Machine-learning estimates, not calculations

The Cu interstitial paired with the Nb-on-Hf substitution at nearest-neighbour distance in monoclinic HfO2 was studied in ML-predicted HSE06, where its binding energy (positive if they attract) (Nb_Hf(-1) + Cu_i(+1) → Nb_Hf–Cu_i(0)) equals 0.75 eV.

Within estimated HSE06, a nearest-neighbor pair of a Sb_Ga substitution and substitutional Ag on the Ga sublattice in β-Ga2O3 is found to have a charge-neutral pair binding energy of 5.01 eV.

The Hf_Zr-W_Zr pair in monoclinic ZrO2 in P21/c was studied in estimated HSE06, where its binding energy (positive if they attract) (Hf_Zr(0) + W_Zr(+1) → Hf_Zr–W_Zr(+1)) equals 0.03 eV.

Within surrogate HSE06, Lu substituting for Mg next to a Sn atom occupying a Mg site in rock-salt MgO (remark: shallow levels aren't counted) is found to have a thermodynamic charge transition level (+3/+1) from the valence band of 3.99 eV.

The 1NN complex of a single P vacancy with an interstitial C atom in zinc-blende GaP was studied in ML-HSE06, where its binding energy (Fermi level at the valence band's top) equals 1.45 eV.

Within surrogate r2SCAN, Ta(Si) diffusing via V(Si) [0] in SiC in F-43m (3C) is found to have a migration enthalpy of 4.84 eV.

Within ML-predicted HSE06, a complex of As on the N site and a missing Al atom in wurtzite AlN (remark: shallow levels aren't counted) is found to have a ε(0/-1) referenced to the valence band edge of 2.66 eV.

Within surrogate HSE06, the Sb_Hf-Si_Hf pair in Hf0.5Zr0.5O2 in hafnia's polar orthorhombic form, with Hf and Zr in alternate (001) planes is found to have a binding energy (positive if they attract) (Sb_Hf(+1) + Si_Hf(+1) → Sb_Hf–Si_Hf(+2)) of 0.18 eV.

Within ML-HSE06, the Ge_Zn-In_Zn complex in sphalerite ZnSe is found to have an energy released by the reaction Ge_Zn(0) + In_Zn(+1) → Ge_Zn–In_Zn(+1) of 0.19 eV.

Within ML-predicted r2SCAN, B migration by the vacancy mechanism in YOF in R-3m (rhombohedral, on Y's site, paired with a vacancy of Y, charge -3) is found to have a migration barrier of 2.36 eV.

Within ML-estimated r2SCAN, migration of interstitial platinum in ZnTe in F-43m (zinc-blende, charge +1) is found to have an activation energy for migration of 0.44 eV.

Ni atom at an interstitial site, q = +1 in Al2O3 (corundum) was studied in ML-r2SCAN, where its migration barrier equals 2.09 eV.

An extra, interstitial lithium atom beside substitutional carbon on the zinc sublattice in wurtzite ZnO in P63mc was studied in ML-HSE06, where its complex binding energy with E_F at the valence band's top equals -0.29 eV.

A Be_i interstitial next to a Cu_i interstitial in α-quartz SiO2 was studied in surrogate HSE06 (remark: shallow levels aren't counted), where its transition level below conduction band (+3/+1) equals 4.7 eV.

Within ML-HSE06, the In_Ga-Nb_Ga pair in zinc-blende GaSb is found to have a binding energy (positive if they attract) (In_Ga(0) + Nb_Ga(0) → In_Ga–Nb_Ga(0)) of 0.02 eV.

Within ML-estimated HSE06, Ca in place of one La atom next to Si in place of one La atom in rhombohedral LaAlO3 in R-3c is found to have a pair binding energy (Ca_La(0) + Si_La(+2) → Ca_La–Si_La(+2)) of 0.39 eV.